Under ambient conditions, YSn6Fe4 (I-42m, tetragonal) has an ML-estimated microhardness of 830 HV.